Output of a DFT surrogate (not first-principles results)

Calculations on the TiAl₃(001) (I4/mmm)/YCuS₂(001) (Pnma) interface with ML-r2SCAN+rVV10 with HSE06 band edges (remark: this method failed a lab check) yield an n-type Schottky barrier height of 0.75 eV.
Calculations on CdN2 (space group I4122) with ML-DFT-r2SCAN yield an electron effective mass m* of 0.52 m₀.
Calculations on a dilute Mg impurity in C (space group P6₃/mmc) with ML-r2SCAN+rVV10 yield a dissolution energy from the elemental solute of 6.45 eV.
With ML-DFT-r2SCAN, we obtain for Cs₂HgSnSe₄ (space group I4̄2m) a high-frequency dielectric constant ε_∞ (r2SCAN) of 5.30.
With ML-r2SCANh, we obtain for LiAlW₂O₈ (space group P1̄) (remark: without LO-TO splitting) a highest-frequency Γ mode without LO–TO splitting of 1008 cm-1.
Calculations on glassy Si₁₉.₃Mg₁₄.₃Y₅.₅Ti₂.₉O₄₀N₁₈ with ML-DFT-HSE06 (remark: a learned potential made the glass) yield an estimated band gap E_g including band-tail states of 3.65 eV.
Calculations on SrTa₂N₃ (space group P3̄m1) with ML-DFT-r2SCAN yield a shear modulus of elasticity of 148 GPa.
With ML-DFT-r2SCAN, we obtain for the (0001) surface of Y6Ta3S4C6 (space group P-3m1) a WF of 5.47 eV.
With ML-r2SCAN+D4, we obtain for the (001) surface of Li₂MnSi₄O₁₀ (space group P1̄) a surface energy γ of 0.68 J m⁻².
Calculations on glassy Sc₂₉.₉Si₈.₄O₆₁.₇ with ML-r2SCAN with HSE06's shift (remark: a learned potential made the glass; this method failed a lab check) yield an estimated E_g (Tauc) of 5.66 eV.
Calculations on V_Cu migration in CuSc₂AsS₂ (space group R3m) (ion charge: 1, path: the easiest) with ML-HSE06 on a learned potential's paths yield an activation energy for migration of 0.92 eV.
Calculations on the (0001) surface of Zr₄Pt₁₃Au₃ (space group P3̄m1) with ML-RPBE yield an energy of hydrogen adsorption with the revised Perdew–Burke–Ernzerhof (RPBE) functional of -0.08 eV.
Calculations on glassy SiN:H (21 at.% Si, 7 at.% N and 72 at.% H, density 2.091 g/cm³) with ML-r2SCAN+rVV10 (remark: a learned potential made the glass) yield a formation energy per atom of -0.06 eV atom⁻¹.
Calculations on V_Na (q = 0) in NaCuF₃ perovskite (Na-rich limit) with ML-DFT-r2SCAN yield a formation enthalpy of 4.63 eV.
With ML-DFT-r2SCAN, we obtain for Sb3Sr on amorphous ZrO2 (remark: a learned potential made the glass; this method failed a lab check) an eWF of 3.83 eV.
Calculations on a MnNi electrode on amorphous HfO₂, interfacial oxygen 4.5 nm⁻² with ML-DFT-r2SCAN (remark: a learned potential made the glass; this method failed a lab check) yield an eWF of 4.80 eV.
With ML-DFT-r2SCAN, we obtain for glassy Al₂₃.₉Si₁₄Ba₃.₃O₄₂.₄N₁₆.₅ (remark: a learned potential made the glass) a static relative permittivity of 8.6.
With ML-DFT-r2SCAN, we obtain for a MgRu electrode on amorphous HfO₂ (remark: a learned potential made the glass) an unrelaxed work of separation of 2.18 J m⁻².
With ML-r2SCAN+rVV10 with HSE06 band edges, we obtain for MgO(100) (Fm3̄m) grown on ZnSe₂(100) (Pa3̄) a valence-band edge of the film above that of the substrate of -0.91 eV.
With ML-r2SCAN+rVV10 with HSE06 band edges, we obtain for Pt(111) on CaF₂(111) (fluorite structure) an n-type Schottky barrier height of 5.01 eV.
Calculations on glassy AsSbTe (atomic ratio As:Sb:Te = 52:7:41) with ML-r2SCAN+rVV10 (remark: a learned potential made the glass) yield a mass density ρ_m of 5.38 g/cm³.
Calculations on SrV₄CdO₁₂ (space group P4bm) with ML-DFT-r2SCAN yield an estimated energy band gap of 3.06 eV.
With an ML model of a dielectric-dependent hybrid + spin-orbit coupling, we obtain for the SrHf₀.₂₅Zr₀.₇₅O₃–BiY₀.₅Al₀.₅O₃ heterointerface grown on CaHfO₃(001) (remark: this method failed a lab check) a conduction-band edge of the second layer above that of the first layer of -1.44 eV.
With ML-DFT-r2SCAN, we obtain for Dy2SiAu (space group P63/mmc) an electron-phonon resistivity at 300 K of 80 μΩ-cm.